Properties predicted by machine learning for possibly hypothetical materials.

crystal; functional; remark; formation energy [eV/atom]
amorphous Al71Si23Ta6 oxide; ML-DFT-r2SCAN; a learned potential made the glass; -3.1